A fitted model's guesses for materials that may not exist (not calculations).

With ML-r2SCAN+rVV10, we obtain for amorphous Lu51Si49 oxynitride with 50% N (remark: a learned potential made the glass) a formation energy E_f of -2.38 eV/atom. Calculations on a (10-15)-oriented surface of hexagonal Zr2TiAl3 [P63/mmc] with ML-r2SCAN yield a γ_surf of 1.92 J/m^2. Calculations on Tl2PdCl6 [Fm-3m] with ML-r2SCAN+rVV10 yield an estimated energy band gap of 1.09 eV. Calculations on gallium nitride covered by a-Ba0.8Hf0.2O1.2 with ML-r2SCAN with hybrid band edges (remark: a learned potential made the glass; this method failed a lab check) yield an electron injection barrier of 1.17 eV. With ML-r2SCAN, we obtain for tetragonal ThNi2O2C [I4/mmm] an intrinsic resistivity at 300 K of 31.8 micro-ohm cm. With ML-r2SCAN+rVV10, we obtain for a (010)-oriented surface of monoclinic Cs3ErO3 [C2/m] (remark: 4f levels left out) an E_vac − E_VBM of 2.53 eV. Calculations on 1L-BiOI contacted by yttrium(10-10) with ML-r2SCAN+rVV10 yield an ideal work of separation (unrelaxed) of 1.32 J/m^2. With ML-r2SCAN, we obtain for Rh and Fe on each other's sites in tetragonal FeRh3 [P4/mmm] (charge: 0) an antisite pair formation energy (nearby sites) of 0.11 eV.